Output of a DFT surrogate (not calculations):

Calculations on the GaSb/AlAs$_{0.75}$Sb$_{0.25}$ interface on In$_{0.25}$Al$_{0.75}$As(001) with ML-HSE06 + SOC (remark: this method failed a lab check) yield a barrier height for electrons going from GaSb to AlAs$_{0.75}$Sb$_{0.25}$ of -0.14 eV.

Calculations on the Al$_{0.75}$Ga$_{0.25}$As/Al$_{0.625}$Ga$_{0.375}$As$_{0.625}$Sb$_{0.375}$ interface on InP(001) with ML-HSE06 + SOC (remark: this method failed a lab check) yield a barrier height for electrons going from Al$_{0.75}$Ga$_{0.25}$As to Al$_{0.625}$Ga$_{0.375}$As$_{0.625}$Sb$_{0.375}$ of 0.28 eV.

With ML-HSE06 + SOC, we obtain for the In$_{0.375}$Al$_{0.625}$As/Al$_{0.9375}$Ga$_{0.0625}$As interface on Al$_{0.5625}$Ga$_{0.4375}$As(001) (remark: this method failed a lab check) a barrier height for electrons going from In$_{0.375}$Al$_{0.625}$As to Al$_{0.9375}$Ga$_{0.0625}$As of -0.09 eV.

With ML-HSE06 + SOC, we obtain for the In$_{0.0625}$Al$_{0.9375}$As$_{0.6875}$Sb$_{0.3125}$/In$_{0.3125}$Al$_{0.6875}$As interface on InP(001) (remark: this method failed a lab check) a barrier height for electrons going from In$_{0.0625}$Al$_{0.9375}$As$_{0.6875}$Sb$_{0.3125}$ to In$_{0.3125}$Al$_{0.6875}$As of -0.06 eV.

With ML-HSE06 + SOC, we obtain for the Ge/Si$_{0.09375}$Ge$_{0.84375}$Sn$_{0.0625}$ interface on GaAs(001) (remark: this method failed a lab check) a barrier height for electrons going from Ge to Si$_{0.09375}$Ge$_{0.84375}$Sn$_{0.0625}$ of -0.01 eV.

With ML-HSE06 + SOC, we obtain for the Zn$_{0.3125}$Mg$_{0.6875}$S$_{0.9375}$Te$_{0.0625}$/Al$_{0.25}$Ga$_{0.75}$As$_{0.8125}$P$_{0.1875}$ interface on In$_{0.0625}$Ga$_{0.9375}$As(001) (remark: this method failed a lab check) a barrier height for electrons going from Zn$_{0.3125}$Mg$_{0.6875}$S$_{0.9375}$Te$_{0.0625}$ to Al$_{0.25}$Ga$_{0.75}$As$_{0.8125}$P$_{0.1875}$ of -0.07 eV.

With ML-HSE06 + SOC, we obtain for the In$_{0.6875}$Al$_{0.3125}$P/Zn$_{0.875}$Mg$_{0.125}$S$_{0.375}$Se$_{0.625}$ interface on GaP(001) (remark: this method failed a lab check) a barrier height for electrons going from In$_{0.6875}$Al$_{0.3125}$P to Zn$_{0.875}$Mg$_{0.125}$S$_{0.375}$Se$_{0.625}$ of 0.15 eV.

Calculations on the ZnSe/MgSe$_{0.8125}$Te$_{0.1875}$ interface on GaAs(110) with ML-HSE06 + SOC (remark: this method failed a lab check) yield a barrier height for electrons going from ZnSe to MgSe$_{0.8125}$Te$_{0.1875}$ of 0.30 eV.

With ML-HSE06 + SOC, we obtain for the In$_{0.8125}$Ga$_{0.1875}$As/In$_{0.9375}$Al$_{0.0625}$As$_{0.3125}$P$_{0.6875}$ interface on GaAs(001) (remark: this method failed a lab check) a barrier height for electrons going from In$_{0.8125}$Ga$_{0.1875}$As to In$_{0.9375}$Al$_{0.0625}$As$_{0.3125}$P$_{0.6875}$ of 0.36 eV.

With ML-HSE06 + SOC, we obtain for the Ge$_{0.875}$Sn$_{0.125}$/Si$_{0.75}$Ge$_{0.25}$ interface on Si$_{0.75}$Ge$_{0.25}$(001) (remark: this method failed a lab check) a barrier height for electrons going from Ge$_{0.875}$Sn$_{0.125}$ to Si$_{0.75}$Ge$_{0.25}$ of -0.22 eV.

Calculations on GaAs0.375P0.625/AlP on InP(001) with ML-HSE06 + SOC (remark: this method failed a lab check) yield a barrier height for electrons going from GaAs$_{0.375}$P$_{0.625}$ to AlP of -0.21 eV.

With ML-HSE06 + SOC, we obtain for the In$_{0.3125}$Ga$_{0.6875}$As$_{0.9375}$Sb$_{0.0625}$/In$_{0.5625}$Ga$_{0.4375}$Sb interface on InP(001) (remark: this method failed a lab check) a barrier height for electrons going from In$_{0.3125}$Ga$_{0.6875}$As$_{0.9375}$Sb$_{0.0625}$ to In$_{0.5625}$Ga$_{0.4375}$Sb of 0.53 eV.

Calculations on the In$_{0.4375}$Al$_{0.5625}$As/AlAs$_{0.625}$Sb$_{0.375}$ interface on InP(001) with ML-HSE06 + SOC (remark: this method failed a lab check) yield a barrier height for electrons going from In$_{0.4375}$Al$_{0.5625}$As to AlAs$_{0.625}$Sb$_{0.375}$ of 0.22 eV.

Calculations on the Si$_{0.03125}$Ge$_{0.875}$Sn$_{0.09375}$/Si$_{0.40625}$Ge$_{0.59375}$ interface on Si$_{0.875}$Ge$_{0.125}$(001) with ML-HSE06 + SOC (remark: this method failed a lab check) yield a barrier height for electrons going from Si$_{0.03125}$Ge$_{0.875}$Sn$_{0.09375}$ to Si$_{0.40625}$Ge$_{0.59375}$ of -0.08 eV.

Calculations on the In$_{0.25}$Ga$_{0.75}$Sb/In$_{0.25}$Al$_{0.75}$Sb interface on InAs(001) with ML-HSE06 + SOC (remark: this method failed a lab check) yield a barrier height for electrons going from In$_{0.25}$Ga$_{0.75}$Sb to In$_{0.25}$Al$_{0.75}$Sb of 0.49 eV.

Calculations on the In$_{0.1875}$Al$_{0.125}$Ga$_{0.6875}$As$_{0.625}$P$_{0.375}$/Zn$_{0.5}$Mg$_{0.5}$Se interface on InP(001) with ML-HSE06 + SOC (remark: this method failed a lab check) yield a barrier height for electrons going from In$_{0.1875}$Al$_{0.125}$Ga$_{0.6875}$As$_{0.625}$P$_{0.375}$ to Zn$_{0.5}$Mg$_{0.5}$Se of 0.36 eV.

With ML-HSE06 + SOC, we obtain for the AlAs$_{0.625}$P$_{0.375}$/Zn$_{0.6875}$Cd$_{0.3125}$S$_{0.8125}$Se$_{0.1875}$ interface on In$_{0.875}$Al$_{0.125}$P(110) (remark: this method failed a lab check) a barrier height for electrons going from AlAs$_{0.625}$P$_{0.375}$ to Zn$_{0.6875}$Cd$_{0.3125}$S$_{0.8125}$Se$_{0.1875}$ of -0.44 eV.

Calculations on the Ge/Si$_{0.6875}$Ge$_{0.1875}$Sn$_{0.125}$ interface on Ge(110) with ML-HSE06 + SOC (remark: this method failed a lab check) yield a barrier height for electrons going from Ge to Si$_{0.6875}$Ge$_{0.1875}$Sn$_{0.125}$ of -0.21 eV.

Calculations on In0.125Ga0.875As0.5625P0.4375/ZnS0.4375Te0.5625 on Ge(001) with ML-HSE06 + SOC (remark: this method failed a lab check) yield a barrier height for electrons going from In$_{0.125}$Ga$_{0.875}$As$_{0.5625}$P$_{0.4375}$ to ZnS$_{0.4375}$Te$_{0.5625}$ of 0.38 eV.

Calculations on In0.125Al0.375Ga0.5N/In0.375Al0.1875Ga0.4375N on GaN(0001) with ML-HSE06 + SOC (remark: this method failed a lab check) yield a barrier height for electrons going from In$_{0.125}$Al$_{0.375}$Ga$_{0.5}$N to In$_{0.375}$Al$_{0.1875}$Ga$_{0.4375}$N of -0.78 eV.

Calculations on Hg0.375Zn0.625S/Zn0.1875Cd0.8125Se0.75Te0.25 on GaSb(001) with ML-HSE06 + SOC (remark: this method failed a lab check) yield a barrier height for electrons going from Hg$_{0.375}$Zn$_{0.625}$S to Zn$_{0.1875}$Cd$_{0.8125}$Se$_{0.75}$Te$_{0.25}$ of 0.33 eV.

With ML-HSE06 + SOC, we obtain for the In$_{0.4375}$Ga$_{0.5625}$As/InP interface on In$_{0.625}$Al$_{0.375}$As(001) (remark: this method failed a lab check) a barrier height for electrons going from In$_{0.4375}$Ga$_{0.5625}$As to InP of 0.33 eV.

Calculations on In0.0625Ga0.9375As0.5625Sb0.4375/In0.4375Al0.5625P0.625Sb0.375 on GaAs(001) with ML-HSE06 + SOC (remark: this method failed a lab check) yield a barrier height for electrons going from In$_{0.0625}$Ga$_{0.9375}$As$_{0.5625}$Sb$_{0.4375}$ to In$_{0.4375}$Al$_{0.5625}$P$_{0.625}$Sb$_{0.375}$ of -0.04 eV.

Calculations on the In$_{0.125}$Ga$_{0.875}$As$_{0.125}$P$_{0.875}$/In$_{0.0625}$Al$_{0.1875}$Ga$_{0.75}$As$_{0.75}$Sb$_{0.25}$ interface on InP(001) with ML-HSE06 + SOC (remark: this method failed a lab check) yield a barrier height for electrons going from In$_{0.125}$Ga$_{0.875}$As$_{0.125}$P$_{0.875}$ to In$_{0.0625}$Al$_{0.1875}$Ga$_{0.75}$As$_{0.75}$Sb$_{0.25}$ of -0.02 eV.